At the ML-r2SCAN level, the FeB4/GaSb (110) interface shows an energy per unit interface area of 1.5 J m⁻².